Estimated by a model fitted to DFT

film of β-Zr2N2S(0001) on cubic BN(110)
functional: estimated r2SCAN+rVV10
work per unit area to separate the interface into two free surfaces: 1.19 J m⁻²

film of B2 ErMg(111) on rhombohedral RbPrSe2(0001)
functional: estimated r2SCAN+rVV10
remark: this method failed a lab check: work of separation
work per unit area to separate the interface into two free surfaces: 0.4 J m⁻²

film of Ag(001) on CdF2(110)
functional: estimated r2SCAN+rVV10
remark: this method failed a lab check: a work of adhesion's change between two substrates
reversible work per unit area to separate the interface into two free surfaces: 0.93 J m⁻²

film of In(101) on Zr-terminated ZrB2(0001)
functional: estimated r2SCAN+rVV10
remark: this method has passed no lab check, and failed one on pairs that react
reversible work per unit area to separate the interface into two free surfaces: 3.03 J m⁻²

film of tetragonal NbAs(001) on cubic TaC(100)
functional: estimated r2SCAN+rVV10
work per unit area to separate the interface into two free surfaces: 2.99 J m⁻²

film of ilmenite-type CaSnO3(0001) on cubic CdTe(111)B
functional: estimated r2SCAN+rVV10
work per unit area to separate the interface into two free surfaces: 0.75 J m⁻²

film of hexagonal LiPd(10-11) on cubic LaTe(100)
functional: estimated r2SCAN+rVV10
work per unit area to separate the interface into two free surfaces: 1.67 J m⁻²

film of orthorhombic BaAu2P4(001) on orthorhombic Bi2SiO5(110)
functional: estimated r2SCAN+rVV10
work per unit area to separate the interface into two free surfaces: 0.6 J m⁻²